Provenance: each value below was estimated by a machine-learned model emulating the named method, and none was calculated or measured. Some random noise has been added.

We report the ML-estimated r²SCAN+rVV10 work of separation (relaxed separated slabs minus the joined interface, per unit area, with the impurity on its preferred side) for the NiAl(110)/B-ended aluminium diboride-type ZrB2(0001) interface with 8.1 atoms/nm² of aluminum (remark: this method has passed no lab check, and failed one on pairs that react) as 3.3 J m⁻².
For a substitutional B impurity paired with Li at an interstitial site in diamond-cubic germanium, the binding energy (positive if they attract) (between neutral defects) at the ML-estimated HSE06 level of theory is 0.72 eV.
At the ML-estimated r²SCAN level, the dopant segregation energy for V5Si3 (relaxed from COD 1539602) on Ge(100) with substitutional carbon at the interface (remark: an idealized interface) is -1.99 eV.
For a defect pair of the H interstitial and the Sc interstitial in zinc-blende SiGe (alloy in an ordered configuration), the ML-estimated HSE06 binding energy Eb for neutral defects (energy cost of separating the pair) is 1.3 eV.
The ML-estimated r²SCAN number for the work of adhesion (energy per area to part the interface into relaxed surfaces, leaving the impurity where the energy is lower) of an overlayer of Cu(001) on ζ-Fe2N-type V2C(111) with boron at an areal density of 10.1 nm^-2 at the buried interface (remark: not checked against measurements) is 2.75 J m⁻².
For the complex binding energy for neutral defects (energy cost of separating the pair) of the (Sb<sub>Cd</sub> + Zr<sub>i</sub>) complex in CdTe, ML-estimated HSE06 yields 1.5 eV.
In the ML-estimated r²SCAN description of the Mn_i defect sitting between the Tm film and the SiGe(100) surface (remark: an idealized interface), the energy of segregation (dopant at the optimal interface site minus dopant in the semiconductor) is about -1.5 eV.
Applied to a Ti substitutional on La neighboring Mn in an interstitial position in rhombohedral LAO, ML-estimated HSE06 gives the binding energy for neutral defects (energy cost of separating the pair) as 3.9 eV.
Note on a film of Sn(100) on lithium niobate-type LiTaO3(10-10) with 2.8e14 atoms/cm² of magnesium at the interface (remark: not checked against measurements): work of adhesion (energy per area to part the interface into relaxed surfaces, leaving the impurity where the energy is lower) with ML-estimated r²SCAN is 0.8 J m⁻².
For reference, the ML-estimated HSE06 pair binding energy (neutral pair from neutral constituents, energy released on pairing) for the complex formed by chlorine replacing nitrogen and a scandium interstitial defect in cubic boron nitride (No. 216) is about 0.94 eV.
For a system consisting of Ag(111) on Fe2P-type Pd2Si(10-11) with zirconium at 0.17 monolayer coverage trapped beneath the film (remark: not checked against measurements), the ML-estimated r²SCAN relaxed work of separation (cost per unit area of detaching the film, with the impurity on the more favourable face) is 1.8 J m⁻².
